Properties predicted by machine learning for possibly hypothetical materials (not simulated directly):

[ML-HSE06 + SOC] Hg0.5625Zn0.125Mg0.3125Se0.625Te0.375/ZnSTe (56.25% Te), strained to InAs0.9375Sb0.0625 (110) (remark: this method failed a lab check): VBO (Hg0.5625Zn0.125Mg0.3125Se0.625Te0.375 − ZnS0.4375Te0.5625) = -0.11 eV
[ML-r2SCAN] AlIn2Fe9 (P1): K_0 = 132 GPa
[ML-RPBE] CaRu2Si2 (Cm), (010) surface: ΔE_S (RPBE) = -2.13 eV
[ML-r2SCAN with hybrid band edges] Hf0.9Al0.1O1.95 deposited on GaN (remark: a learned potential made the glass; this method failed a lab check): electron barrier height = 1.96 eV
[ML-RPBE] orthorhombic AlCo6Mn5 (Cmmm), (111) slab: ΔE_H (RPBE) = -0.67 eV
[an ML model of a dielectric-dependent hybrid + SOC] NaTaO3/Ba0.5Ca0.5ZrO3, strained to Ca0.5Pb0.5HfO3 (001) (remark: this method failed a lab check): CBO (Ba0.5Ca0.5ZrO3 − NaTaO3) = 1.18 eV
[ML-r2SCAN+rVV10] triclinic NiLi2TeO6 (P1): hole effective mass m_h* = 5.4 m_0
[ML-HSE06, on the structure from r2SCAN] orthorhombic Ag3SbS4 (Pmn2_1): electronic contribution to the relative permittivity at the HSE06 level = 6.58
[ML-r2SCAN+rVV10] tetragonal Y2CaSb2Te (I4/mmm), (116) slab: surface energy = 0.69 J m⁻²
[ML-r2SCAN] orthorhombic Pt2CuMg (Cmcm), (100) slab: electron work function = 4.58 eV
[ML-r2SCAN] amorphous Mg23Sn8Se69 (remark: a learned potential made the glass): ε_s = 12.2
[ML-r2SCAN] ZnTi2C MAX phase: shear modulus = 71 GPa
[ML-r2SCAN+rVV10 with HSE06 band edges] Ti (0001)/B4C (010) contact (remark: this method failed a lab check): electron injection barrier = 2.23 eV
[ML-r2SCAN+rVV10] a-In0.47Sn0.46W0.07O1.835 (remark: a learned potential made the glass): gravimetric density = 6.78 g/cc
[ML-r2SCAN+U+rVV10] monoclinic Al2MnI8 (C2/m) (remark: without LO-TO splitting): highest phonon wavenumber at q = 0 (without LO–TO splitting) = 369 cm⁻¹
[ML-HSE06] Ag2ZnSiS4 (Pmn21), (110) surface, from the bulk band edges: IP = 6.10 eV
[ML-r2SCAN+rVV10] Zr2N2S (10-10) covered by RbTmO2 (0001) (remark: this method failed a lab check): work of separation per unit area = 0.35 J m⁻²
[ML-r2SCAN+rVV10] a-Ti0.41Al0.33Hf0.26O1.835 (remark: a learned potential made the glass): Young's modulus E = 142 GPa
[ML-r2SCAN+rVV10 with HSE06 band edges] Be (10-11)/BP (110) contact (remark: this method failed a lab check): electron injection barrier = 1.08 eV
[an ML model of a dielectric-dependent hybrid + SOC] β-Ga2O3/β-(Al0.75Ga0.25)2O3, strained to β-Ga2O3 (−201) (remark: this method failed a lab check): CBO (β-Al1.5Ga0.5O3 − β-Ga2O3) = 1.21 eV
[ML-r2SCAN] InSi2O6 (P21): formation enthalpy = -2.42 eV atom⁻¹
[ML-r2SCAN+rVV10] a-P0.78Hf0.15Ge0.07O2.39 (remark: a learned potential made the glass): Young's modulus E = 60 GPa
[ML-r2SCAN] TaAl3 on Si(111), with segregated Ga: γ_int = 1.19 J m⁻²
[ML-r2SCAN+rVV10 with HSE06 band edges] Pt3Te4 (0001)/Sc4C3 (110) contact (remark: this method failed a lab check): electron injection barrier = 0.89 eV